{"compound": "Li8TlAgP2S3", "space_group": "R-3m", "system": "Ag and Tl on each other's sites, charge: 0", "method": "ML-r2SCAN", "energy to exchange two nearby atoms [eV]": 0.51}
{"compound": "BaBi2O4", "space_group": "C2/m", "system": "Cl on O's site", "method": "ML-r2SCAN+rVV10 with HSE06 band edges", "remark": "further charges may be stable", "transition level above valence band (+1/0) [eV]": 3.35}
{"compound": "MnCoSn intermetallic", "space_group": "#194", "method": "ML-r2SCAN", "predicted band gap [eV]": 0.00}
{"compound": "K4Na2Si2B4O13", "space_group": "P-1", "system": "(1-10) surface", "method": "ML-r2SCAN", "surface energy [J/m²]": 0.50}
{"compound": "NdBH8C7O8", "space_group": "P-1", "system": "B and O on each other's sites, charge: 0", "method": "ML-r2SCAN+rVV10", "energy to exchange two nearby atoms [eV]": 5.73}
{"compound": "GeSn2Te4(0001) (R-3m) with a rutile-type IrO2(110) overlayer", "method": "ML-r2SCAN+rVV10 with HSE06 band edges", "remark": "this method failed a lab check", "electron barrier [eV]": 0.15}
{"compound": "Li6Sn intermetallic", "space_group": "#63", "system": "(001) face", "method": "ML-PBEsol", "work function [eV]": 3.11}
{"compound": "Rb3Na4AcEr2S12", "space_group": "#12", "system": "T/K = 300", "method": "ML-r2SCAN+rVV10", "isotopically pure lattice thermal conductivity [W/(m K)]": 1.41}
{"compound": "RbKCsBr3", "space_group": "P21/m", "method": "ML-HSE06", "predicted band gap [eV]": 5.35}
{"compound": "junction between Na0.5K0.5SbO3 and KNbO3 on a (001) BiSc0.25In0.75O3 substrate", "method": "an ML model of a dielectric-dependent hybrid with spin–orbit coupling", "remark": "this method failed a lab check", "hole barrier from the first layer into the second [eV]": -0.40}
{"compound": "amorphous Ge17As13Te70", "method": "ML-r2SCAN+rVV10", "remark": "a learned potential made the glass", "formation energy [eV/atom]": 0.09}
{"compound": "scandium cobalt platinum oxide (ScCoPt2O7)", "space_group": "#164", "system": "T/K = 300", "method": "ML-r2SCAN+U", "isotopically pure lattice thermal conductivity [W/(m K)]": 27.0}